Output of a DFT surrogate for materials that may not exist (not calculations):

crystal & theory & remark & ΔE$_{f}$ [eV atom⁻¹] \\
\hline
amorphous Ge83Ga9Ta8 oxide & ML-r2SCAN+rVV10 & a learned potential made the glass & -1.84 \\
a-Ti$_{26}$Te$_{46}$Se$_{13}$S$_{15}$ & ML-r2SCAN+rVV10 & a learned potential made the glass & -0.57 \\
a-Zr$_{0.56}$Al$_{0.44}$O$_{0.985}$N$_{0.53}$ & ML-r2SCAN+rVV10 & a learned potential made the glass & -2.73 \\
amorphous 60.5ZnO-31.4SnO$_{2}$-8.1Ga$_{2}$O$_{3}$ (mol%) & ML-r2SCAN+rVV10 & a learned potential made the glass & -1.70 \\
amorphous 88SiO$_{2}$·12GeO$_{2}$ & ML-r2SCAN+rVV10 & a learned potential made the glass & -2.82 \\
amorphous 61TeO$_{2}$-39PbO (mol%) & ML-r2SCAN+rVV10 & a learned potential made the glass & -1.17 \\
a-B$_{42}$C$_{16}$N$_{4}$H$_{38}$ (1.783 g/cc) & ML-r2SCAN+rVV10 & a learned potential made the glass & 0.02 \\
a-Ge$_{16}$Sb$_{17}$S$_{67}$ & ML-r2SCAN+rVV10 & a learned potential made the glass & -0.21 \\
amorphous Si90Zr10 oxynitride with 39% N & ML-r2SCAN+rVV10 & a learned potential made the glass & -2.18 \\
amorphous Ni51N34B15 & ML-r²SCAN & a learned potential made the glass & 0.04 \\
amorphous 62.4BaO-31.7SiO$_{2}$-5.8Al$_{2}$O$_{3}$ (mol%) & ML-r2SCAN+rVV10 & a learned potential made the glass & -3.20 \\
amorphous 54SnO$_{2}$-37MgO-9ZnO (mol%) & ML-r2SCAN+rVV10 & a learned potential made the glass & -2.10 \\